# Surrogate-model predictions for real and hypothetical materials

LaMg4Fe in Pmma; ML-DFT (r2SCAN); ε_2^inter(2 eV) 19.5
AgSi₃Sr₂ in Fmmm, no. 69; ML-DFT (r2SCAN); ε_2^inter(2 eV) 12.0
Pd₆YZn₆ in Immm, no. 71; ML-DFT (r2SCAN); ε_2^inter(2 eV) 14.8
CCuLa₂Ni in P4/mmm, no. 123; ML-DFT (r2SCAN); ε_2^inter(2 eV) 15.8
Cr₄GaGeN₂ in P6̄m2, no. 187; ML-DFT (r2SCAN); ε_2^inter(2 eV) 21.2
Al₅Mn₂Pt₆TiY in Cmmm, no. 65; ML-DFT (r2SCAN); ε_2^inter(2 eV) 17.2
La5P7 in C2/m; ML-DFT (r2SCAN); ε_2^inter(2 eV) 8.4
Hf₂MgNbScZr₂ in R3̄m, no. 166; ML-DFT (r2SCAN); ε_2^inter(2 eV) 19.0
Al₂CuIr₃ in P4/mmm, no. 123; ML-DFT (r2SCAN); ε_2^inter(2 eV) 15.0
InPt₂Zn₂ in P4/mbm, no. 127; ML-DFT (r2SCAN); ε_2^inter(2 eV) 15.4
KLiRh2Pb5 in Pm; ML-DFT (r2SCAN); ε_2^inter(2 eV) 17.5
Mg₉Ru₂Sc₃Zn₁₀ in I4/mmm, no. 139; ML-DFT (r2SCAN); ε_2^inter(2 eV) 21.6